Surrogate-model predictions

Crystal	Theory	Remark	W_sep [J m-2]
defect chalcopyrite ZnAl2Te4(100)/anti-bixbyite Mg3P2(100)	estimated r²SCAN+rVV10	-	1.26
tetragonal NbP(001)/tetragonal Sr3SiO5(101)	estimated r²SCAN+rVV10	this method failed a lab check: work of separation	1.95
interface between Pt(111) and Li2O(110) (antifluorite structure)	estimated r²SCAN+rVV10	this method failed a lab check: a work of adhesion's change between two substrates	1.39
cubic NiMnSb(110)/body-centered tetragonal In(101)	estimated r²SCAN+rVV10	-	1.48
hexagonal TaS2(0001)/cubic BAs(111)A	estimated r²SCAN+rVV10	this method failed a lab check: work of separation	2.02
I41md NbP(001) on Cmcm ScGe(111)	estimated r²SCAN+rVV10	-	3.35
interface between Na(110) and LaB6(111) (calcium hexaboride structure)	estimated r²SCAN+rVV10	this method has passed no lab check, and failed one on pairs that react	0.91
orthorhombic Nb5B6(010)/cubic Ca(110)	estimated r²SCAN+rVV10	-	2.07
orthorhombic CaTi2O4(001)/orthorhombic Zr3AlN(001)	estimated r²SCAN+rVV10	-	2.27
tetragonal CdAs2(100)/PbFCl-type LaSF(001)	estimated r²SCAN+rVV10	-	0.6
hexagonal TaB2(10-12)/tetragonal CdZnTe2(100) [zincblende (110)]	estimated r²SCAN+rVV10	this method failed a lab check: work of separation	1.89
β-Mo2N(001)/rhombohedral KPrS2(10-14)	estimated r²SCAN+rVV10	this method failed a lab check: work of separation	1.23
cubic LaSn3(110)/tetragonal V3B2(201)	estimated r²SCAN+rVV10	-	2.43
R-3m PtCoO2(01-12) on Pm-3m ScAl3(110)	estimated r²SCAN+rVV10	-	2.93
orthorhombic Ni3B(010)/orthorhombic Zr3AlN(021)	estimated r²SCAN+rVV10	-	4.97
cubic BaS(100)/PbFCl-type NdOCl(001)	estimated r²SCAN+rVV10	-	0.27
I4/mmm CaO2(001) on P4/nmm SnO(001)	estimated r²SCAN+rVV10	-	0.77
body-centered tetragonal In(101)/tetragonal Nb3Si2(110)	estimated r²SCAN+rVV10	-	2.59
hexagonal V2AlC(0001)/cubic HoTl(100)	estimated r²SCAN+rVV10	-	3.45
rock-salt ThSe(100)/trigonal SrZn2P2(0001)	estimated r²SCAN+rVV10	this method failed a lab check: work of separation	0.89
L10 MnPt(110)/B2 TbMg(110)	estimated r²SCAN+rVV10	-	3.08
cubic AcH2(111)/cubic HoTl(110)	estimated r²SCAN+rVV10	-	1.49
P6/mmm HfB2(0001) on Fm-3m ZrB12(111)	estimated r²SCAN+rVV10	-	8.93
hexagonal BaAg5(10-10)/tetragonal CuGaTe2(103)	estimated r²SCAN+rVV10	this method failed a lab check: work of separation	1.38
fcc Th(100)/tetragonal BaTiO3(100)	estimated r²SCAN+rVV10	this method failed a lab check: work of separation	2.27
orthorhombic Ru5Si3(110)/orthorhombic RuB2(110)	estimated r²SCAN+rVV10	-	4.49
cubic AgBr(110)/tetragonal CuGaSe2(110)	estimated r²SCAN+rVV10	-	0.74
bcc Mo(110)/bcc Ta(100)	estimated r²SCAN+rVV10	-	4.82
WC-type MoP(10-11)/rhombohedral RbTbSe2(0001)	estimated r²SCAN+rVV10	this method failed a lab check: work of separation	0.44
monoclinic LaTaO4(100)/orthorhombic BaZnF4(110)	estimated r²SCAN+rVV10	-	1.49
hexagonal MoC(10-11)/trigonal Ti2O(0001)	estimated r²SCAN+rVV10	-	5.22
interface between RuAl(110) and WO2(111) (tugarinovite structure)	estimated r²SCAN+rVV10	this method has passed no lab check, and failed one on pairs that react	2.29